Estimates, from a fitted model

For each compound: ML-estimated band gap [eV]; ML-estimated atomic volume [Å³]; ML-estimated heat of formation [eV/atom]
Li2TiZrO5 = 4.00 10.80 -3.14
RbTa3(MoO6)2 = 1.92 13.64 -2.67
Na0.5GePb1.4Ni0.35S4 = 1.73 23.7 -0.59
KMnP0.25As0.75 = 0.98 24.4 -0.59
Cu1.2K0.8HgSnSSe3 = 1.22 25.9 -0.53
Mn3Zn2O8 = 1.68 10.29 -1.89
MgAg2SnS4 (I-4, no. 82) = 2.18 23.5 -0.66
CdSn0.12Pt2.88O6 = 1.01 11.77 -0.85
B0.78Ge0.22 = 1.98 10.17 -0.02
Ba9Co2C4Cl8 = 0.84 28.3 -1.58
AlGaTe3 (Cc, no. 9) = 1.38 31.2 -0.61
ZrW3O8 = 1.25 11.18 -2.46
PTe = 1.15 26.3 0.02
CdAg2P2Se0.48S5.52 = 2.46 21.7 -0.39
MnIn2PbS2.5O2.5 = 1.60 18.49 -1.25
Ca0.7Cd0.3Ta4O11 = 4.39 12.64 -3.11
Ca2Bi2Se3O2 = 1.13 22.9 -1.58
Sc6SO12 = 5.32 11.49 -3.46
Mg0.8Co0.2O = 3.84 9.50 -2.73
Hg0.75Cd0.25Te (F-43m, no. 216) = 0.14 33.7 -0.23
Ag2GaAlTe4 = 1.69 29.5 -0.38
KEuFeSiTe5 = 0.87 32.0 -0.78
AgGaS1.98O0.02 = 2.68 21.2 -0.64
AgTbPbSe3 = 1.21 25.5 -1.07
FeSbTe2S = 0.43 25.0 -0.24
BaAg2P2PbSe9 = 1.79 26.2 -0.55
Rb2ZrBr6 (Fm-3m, no. 225) = 3.41 34.0 -1.91
Na2Sn2Zn3S8 = 2.76 23.9 -0.89
GaFeTe3 = 0.55 27.2 -0.30
Y0.1Yb0.9NbO4 = 4.78 11.96 -3.41
NaZrCuSe3 = 1.01 22.0 -1.20
K2ZnTl4Bi2S7 = 1.55 27.3 -0.62